An Ag-on-Zn antisite defect in Ag₂ZnSiTe₄ (space group I4̄2m, tetragonal) was studied in ML-r2SCAN+rVV10 with HSE06 band edges (remark: further charges may be stable), where its E(−1/0) - E_VBM equals 0.04 eV.

Within ML-HSE06 hybrid DFT, a Na-for-Ba substitution in Ba₂Ge (space group Pnma, orthorhombic) (remark: further charges may be stable) is found to have an E(−1/0) - E_VBM of 0.00 eV.

A vacant O site in BaB₂O₄ (space group Pbcn, orthorhombic) was studied in ML-HSE06 hybrid DFT (remark: further charges may be stable), where its E(−1/0) - E_VBM equals 6.44 eV.

Within ML-HSE06 hybrid DFT, N on O's site in ScVO4 (space group Cmcm) (remark: further charges may be stable) is found to have an E(−1/0) - E_VBM of 2.20 eV.

A Ga-for-Si substitution in Os₂Si₃ (space group Pbcn, orthorhombic) was studied in ML-HSE06 hybrid DFT (remark: further charges may be stable), where its E(−1/0) - E_VBM equals 0.00 eV.

A Br-for-S substitution in RbPt₂S₃ (space group R3̄m, rhombohedral) was studied in ML-HSE06 hybrid DFT (remark: further charges may be stable), where its E(−1/0) - E_VBM equals 1.92 eV.

Interstitial Nb in LuNbO4 (space group P2/c) was studied in ML-DD-RSH-CAM (remark: further charges may be stable), where its E(−1/0) - E_VBM equals 4.85 eV.

Within ML-HSE06 hybrid DFT, a vanadium-for-Al substitution in CaAlSiN₃ (space group Cc, monoclinic) (remark: further charges may be stable) is found to have an E(−1/0) - E_VBM of 3.71 eV.

Within ML-DD-RSH-CAM, Au on Al's site in Ga7AlSb8 (space group F-43m) (remark: further charges may be stable) is found to have an E(−1/0) - E_VBM of 0.18 eV.

Within ML-DD-RSH-CAM, a native N interstitial in AlO(NO₃) (space group Cmcm, orthorhombic) (remark: further charges may be stable) is found to have an E(−1/0) - E_VBM of 5.41 eV.

Within ML-r2SCAN with HSE06 band edges, Fe on In's site in AgInGeS4 (space group I-4) (remark: further charges may be stable) is found to have an E(−1/0) - E_VBM of 1.65 eV.

Within ML-HSE06 hybrid DFT, a P-for-Te substitution in Cu₂InAlTe₄ (space group I4̄, tetragonal) (remark: further charges may be stable) is found to have an E(−1/0) - E_VBM of 0.07 eV.

A vanadium-for-Ga substitution in In₃GaO₆ (space group Ia3̄, cubic) was studied in ML-HSE06 hybrid DFT (remark: further charges may be stable), where its E(−1/0) - E_VBM equals 3.20 eV.

An Al-for-Si substitution in orthorhombic Ru₂Si₃ was studied in ML-DD-RSH-CAM (remark: further charges may be stable), where its E(−1/0) - E_VBM equals 0.00 eV.

Sc on Ag's site in Y2Ag3ScTe6 (space group C2/m) was studied in ML-HSE06 hybrid DFT (remark: further charges may be stable), where its E(−1/0) - E_VBM equals 1.27 eV.

An O-for-Te substitution in RhGeTe₃ (space group R3̄, rhombohedral) was studied in ML-r2SCAN+rVV10 with HSE06 band edges (remark: further charges may be stable), where its E(−1/0) - E_VBM equals 0.42 eV.

Within ML-HSE06 hybrid DFT, a Co-for-Si substitution in melilite-type Ba₂MgSi₂O₇ (remark: further charges may be stable) is found to have an E(−1/0) - E_VBM of 2.30 eV.

Within ML-r2SCAN+rVV10 with HSE06 band edges, a vacant Sb site in chalcopyrite GaInSb₂ (remark: further charges may be stable) is found to have an E(−1/0) - E_VBM of 0.25 eV.

A N-for-O substitution in Dy₂PdGeO₆ (space group P4₂/mnm, tetragonal) was studied in ML-r2SCAN meta-GGA (remark: further charges may be stable; 4f levels left out), where its E(−1/0) - E_VBM equals 1.64 eV.

A Hf-for-S substitution in AgGaGeS₄ (space group I4̄, tetragonal) was studied in ML-DD-RSH-CAM (remark: further charges may be stable), where its E(−1/0) - E_VBM equals 2.60 eV.

Within ML-HSE06 hybrid DFT, a Cl-for-O substitution in BiSnSbO₆ (space group P3̄1c, trigonal) (remark: further charges may be stable) is found to have an E(−1/0) - E_VBM of 3.02 eV.

An Al-for-Si substitution in RuSi (space group P2₁3, cubic) was studied in ML-r2SCAN with HSE06 band edges (remark: further charges may be stable), where its E(−1/0) - E_VBM equals 0.00 eV.

Li on Mg's site in Cu2MgSiS4 (space group Pmn21) was studied in ML-DD-RSH-CAM (remark: further charges may be stable), where its E(−1/0) - E_VBM equals 0.56 eV.

Within ML-r2SCAN with HSE06 band edges, a Lu-on-vanadium antisite defect in LuVO₄ (space group I4₁/a, tetragonal) (remark: further charges may be stable) is found to have an E(−1/0) - E_VBM of 1.22 eV.

A Li-for-Mg substitution in MgZn₃Se₄ (space group I4̄2m, tetragonal) was studied in ML-r2SCAN with HSE06 band edges (remark: further charges may be stable), where its E(−1/0) - E_VBM equals 0.35 eV.

Ca vacancy in C8H8CaO8 (space group P-1) was studied in ML-DD-RSH-CAM (remark: further charges may be stable), where its E(−1/0) - E_VBM equals 2.45 eV.

Within ML-r2SCAN with HSE06 band edges, a Nb-for-N substitution in SrMg₂N₂ (space group P3̄m1, trigonal) (remark: further charges may be stable) is found to have an E(−1/0) - E_VBM of 2.41 eV.

Within ML-r2SCAN+rVV10 with HSE06 band edges, a Ge-for-Sb substitution in BaAgSb (space group P6₃/mmc, hexagonal) (remark: further charges may be stable) is found to have an E(−1/0) - E_VBM of 0.00 eV.

A Mg-for-Al substitution in NaAlO₂ (space group R3̄m, rhombohedral) was studied in ML-HSE06 hybrid DFT (remark: further charges may be stable), where its E(−1/0) - E_VBM equals 0.63 eV.

Within ML-HSE06 hybrid DFT, a P-for-S substitution in Ag₂In₂Se₃S (space group C2, monoclinic) (remark: further charges may be stable) is found to have an E(−1/0) - E_VBM of 0.64 eV.

Within ML-HSE06 hybrid DFT, a vacant O site in La₂OSeH₂ (space group R3̄m, rhombohedral) (remark: further charges may be stable) is found to have an E(−1/0) - E_VBM of 3.28 eV.